Estimates for ideal, clean interfaces

crystal & functional & remark & interfacial work of separation [J/m^2] \\
\hline
rhombohedral Ga2O3 (0001) covered by ScRh3 (111) & surrogate r2SCAN+rVV10 & this method failed a lab check: work of separation & 2.29 \\
P4/mbm YB4(100) on R-3m SrCN2(01-12) & surrogate r2SCAN+rVV10 & this method failed a lab check: work of separation & 1.22 \\
BiOBr (001) covered by W2B (001) & surrogate r2SCAN+rVV10 & this method failed a lab check: work of separation & 0.76 \\
c-BN (110) covered by ScAl3 (110) & surrogate r2SCAN+rVV10 & this method failed a lab check: work of separation & 1.42 \\
SiS2 (010) covered by Cu3NbSe4 (110) & surrogate r2SCAN+rVV10 & - & 0.38 \\
AlNbO4 (20-1) covered by AgScSe2 (10-14) & surrogate r2SCAN+rVV10 & - & 0.71 \\
ZrNi3 (10-10) covered by TaSb2 (001) & surrogate r2SCAN+rVV10 & - & 3.78 \\
Pa-3 PdSb2(111) on R-3m MgB9N(0001) & surrogate r2SCAN+rVV10 & this method failed a lab check: work of separation & 2.08 \\
LaMg2 (100) covered by WN (10-12) & surrogate r2SCAN+rVV10 & - & 3.21 \\
Ir (110) covered by Ru4Si3 (001) & surrogate r2SCAN+rVV10 & - & 5.96 \\
CuGaS2 (110) covered by Na (110) & surrogate r2SCAN+rVV10 & this method failed a lab check: work of separation & 1.11 \\
PrMg2 (110) covered by LiZn (100) & surrogate r2SCAN+rVV10 & - & 1.67 \\
Cmmm Ta5B6(010) on Pm-3m ScPd3(100) & surrogate r2SCAN+rVV10 & - & 4.18 \\
ScPd3 (100) covered by HfH2 (101) & surrogate r2SCAN+rVV10 & - & 3.19 \\
BiSe2 (100) covered by Cu2ZnSiTe4 (001) & surrogate r2SCAN+rVV10 & - & 0.6 \\
CaMoO4 (101) covered by MgSb2O6 (001) & surrogate r2SCAN+rVV10 & - & 1.43 \\
Ca (111)/Ti-ended Ti2AlN (0001) interface & surrogate r2SCAN+rVV10 & this method has passed no lab check, and failed one on pairs that react & 2.41 \\
BaMoO3 (100) covered by TiAl (110) & surrogate r2SCAN+rVV10 & - & 3.56 \\
Li2S (110) covered by CaF2 (110) & surrogate r2SCAN+rVV10 & - & 1.05 \\
P43212 Cu2S(102) on Fm-3m TmN(100) & surrogate r2SCAN+rVV10 & - & 1.26 \\
Sc2O3 (100) covered by Mo3Ge (100) & surrogate r2SCAN+rVV10 & this method failed a lab check: work of separation & 1.9 \\
cubic SrZrO3 (100) covered by Ti3InN (111) & surrogate r2SCAN+rVV10 & this method failed a lab check: work of separation & 1.94 \\
Cmcm VB(111) on Fm-3m Yb(111) & surrogate r2SCAN+rVV10 & - & 2.6 \\
P-43m Cu3NbSe4(100) on P4/nmm NdSF(001) & surrogate r2SCAN+rVV10 & - & 0.82 \\
Re (0001) covered by MoB2 (10-14) & surrogate r2SCAN+rVV10 & - & 4.41 \\
Ni3Se2 (10-11) covered by Ni (110) & surrogate r2SCAN+rVV10 & - & 2.47 \\
Ca (001)/α-cristobalite-type SiO2 (111) interface & surrogate r2SCAN+rVV10 & this method failed a lab check: a work of adhesion's change between two substrates & 1.46 \\
InBO3 (10-11) covered by WS2 (0001) & surrogate r2SCAN+rVV10 & - & 0.3 \\
P-3m1 Sc2C(0001) on R-3m RbLaSe2(0001) & surrogate r2SCAN+rVV10 & this method failed a lab check: work of separation & 0.3 \\
CuAlS2 (110) covered by La2Zr2O7 (110) & surrogate r2SCAN+rVV10 & - & 0.99 \\
MgB9N (0001) covered by Si2N2O (110) & surrogate r2SCAN+rVV10 & - & 2.29 \\
MoP2 (010) covered by Pm (0001) & surrogate r2SCAN+rVV10 & - & 2.96 \\